Estimates for ideal, clean interfaces

| crystal | functional | work of interfacial separation [J/m²] |
|---|---|---|
| orthorhombic InS(010) deposited on zinc-blende AlSb(111)B | estimated r2SCAN+rVV10 | 0.78 |
| hexagonal Cr2AlC(0001) deposited on cubic YPt3(100) | estimated r2SCAN+rVV10 | 5.37 |
| L12 VIr3(110) deposited on L12 ScRh3(110) | estimated r2SCAN+rVV10 | 6.45 |
| fcc Pt(111) deposited on cubic YPd3(110) | estimated r2SCAN+rVV10 | 3.45 |